Approximate values from a learned model for real and hypothetical materials (not simulated directly).

Compound, Symmetry, Case, Method, Isotopically pure lattice thermal conductivity [W m⁻¹ K⁻¹]
La3CeBi4Te9S3, R3c, at 300 K, ML-DFT-r2SCAN, 0.73